* interface of In0.5Al0.3125Ga0.1875P with Al0.1875Ga0.8125As grown on GaAs0.875P0.125(110): ML-HSE06 with spin–orbit coupling (remark: this method failed a lab check) ΔEc (second layer relative to the first layer) 0.00 eV